Estimated by a model fitted to DFT

monoclinic hafnia, (Nb_Hf–Re_Hf) defect complex by ML-HSE -> binding energy of the complex (positive means attraction) for Nb_Hf⁺¹ + Re_Hf⁺³ ⇌ (Nb_Hf-Re_Hf)⁺⁴ -0.46 eV